{"formula": "GeO1.71N0.19 gate dielectric on GaN", "xc": "ML-r2SCAN with hybrid band edges", "remark": "a learned potential made the glass; this method failed a lab check", "conduction-band edge of Ge1O1.71N0.19 above that of GaN [eV]": 0.76}
{"formula": "Al0.6In0.4O1.5 gate dielectric on InGaAs2", "xc": "ML-r2SCAN with hybrid band edges", "remark": "a learned potential made the glass; this method failed a lab check", "conduction-band edge of Al0.6In0.4O1.5 above that of InGaAs2 [eV]": 0.95}
{"formula": "amorphous Si0.9Lu0.1O1.95 on InAlAs2", "xc": "ML-r2SCAN with hybrid band edges", "remark": "a learned potential made the glass; this method failed a lab check", "conduction-band edge of Si0.9Lu0.1O1.95 above that of InAlAs2 [eV]": 3.17}
{"formula": "Sr0.7Al0.3O0.84N0.21 gate dielectric on 4H-SiC", "xc": "ML-r2SCAN with hybrid band edges", "remark": "a learned potential made the glass; this method failed a lab check", "conduction-band edge of Sr0.7Al0.3O0.84N0.21 above that of 4H-SiC [eV]": -0.31}
{"formula": "La0.9Al0.1O1.5 gate dielectric on 1L MoS2", "xc": "ML-r2SCAN with hybrid band edges", "remark": "a learned potential made the glass; this method failed a lab check", "conduction-band edge of La0.9Al0.1O1.5 above that of MoS2 [eV]": 3.77}
{"formula": "Si0.7Ge0.3O2 gate dielectric on Si", "xc": "ML-r2SCAN with hybrid band edges", "remark": "a learned potential made the glass; this method failed a lab check", "conduction-band edge of Si0.7Ge0.3O2 above that of Si [eV]": 2.26}
{"formula": "Ga0.6Ge0.4O1.7 gate dielectric on 4H-SiC", "xc": "ML-r2SCAN with hybrid band edges", "remark": "a learned potential made the glass; this method failed a lab check", "conduction-band edge of Ga0.6Ge0.4O1.7 above that of 4H-SiC [eV]": -0.64}
{"formula": "Dy0.8Al0.2O1.5 gate dielectric on GaN", "xc": "ML-r2SCAN with hybrid band edges", "remark": "a learned potential made the glass; this method failed a lab check; 4f levels left out", "conduction-band edge of Dy0.8Al0.2O1.5 above that of GaN [eV]": 1.53}